Learned estimates of DFT results for possibly hypothetical materials (not simulated directly).

ML-DFT-r2SCAN predicts that the (010) surface of Ti6NbZn5 [Cmmm] has a workfunction of 4.32 eV.

ML-DFT-r2SCAN gives the (110) surface of Ni2TaGe [Fm-3m] a workfunction of 4.69 eV.